Values estimated by a neural network (not calculations)

According to ML-r²SCAN+rVV10, Cs3VTe4 in Pnma (temperature: 300) has an average lattice thermal conductivity κL at 300 K without isotope scattering (Boltzmann transport equation, r2SCAN) of 0.240 W/mK.
At the ML-r²SCAN level, the strontium phosphide Sr3P14 in P21/c shows an average lattice thermal conductivity κL at 300 K without isotope scattering (Boltzmann transport equation, r2SCAN) of 0.56 W/mK.
At the ML-r²SCAN level, Sc3Al3Ga10O24 in Ia-3d (at 300 K) shows a κL (isotopically pure) of 3.8 W/mK.
At the ML-r²SCAN+U level, the potassium copper oxide K2Cu3O4 in Pm (at 300 K) shows a κL (isotopically pure) of 2.89 W/mK.
According to ML-r²SCAN, Ca2SiO4 in Cmc21 has an average lattice thermal conductivity κL at 300 K without isotope scattering (Boltzmann transport equation, r2SCAN) of 6.0 W/mK.
According to ML-r²SCAN, the barium lead aluminum oxide BaPbAl4O8 in Imm2 has an average lattice thermal conductivity κL at 300 K without isotope scattering (Boltzmann transport equation, r2SCAN) of 2.92 W/mK.
At the ML-r²SCAN level, CsSi3As3 in Pbam (at 300 K) shows a κL (isotopically pure) of 2.36 W/mK.
According to ML-r²SCAN, FrLa2GaPb2S2O15 in C2/c has an average lattice thermal conductivity κL at 300 K without isotope scattering (Boltzmann transport equation, r2SCAN) of 0.97 W/mK.
According to ML-r²SCAN+U, Cr(SeO4)F in Cmme (at 300 K) has a κL (isotopically pure) of 6.7 W/mK.
At the ML-r²SCAN+rVV10 level, KLa3BiO6F in P-1 (at 300 K) shows a κL (isotopically pure) of 2.16 W/mK.
At the ML-r²SCAN+U level, ICoO3 in P1 (at 300 K) shows a κL (isotopically pure) of 2.36 W/mK.
At the ML-r²SCAN level, the yttrium indium nitride YIn3N4 in Cm shows an average lattice thermal conductivity κL at 300 K without isotope scattering (Boltzmann transport equation, r2SCAN) of 47 W/mK.
At the ML-r²SCAN level, Ag2AlGaO4 in P-3m1 (at 300 K) shows a κL (isotopically pure) of 29.3 W/mK.
According to ML-r²SCAN+rVV10, CsCuS in Cmcm has an average lattice thermal conductivity κL at 300 K without isotope scattering (Boltzmann transport equation, r2SCAN) of 1.30 W/mK.
According to ML-r²SCAN+D4, the cesium copper thorium selenide CsCuThSe3 in P212121 (temperature: 300) has an average lattice thermal conductivity κL at 300 K without isotope scattering (Boltzmann transport equation, r2SCAN) of 0.93 W/mK.
At the ML-r²SCAN level, the zinc indium oxide ZnIn2O4 in Pnma (at 300 K) shows a κL (isotopically pure) of 5.9 W/mK.